| crystal | symmetry | method | C11 [GPa] |
|---|---|---|---|
| Zr11Nb11AlCu | Cmmm, #65 | ML-DFT (r2SCAN) | 168 |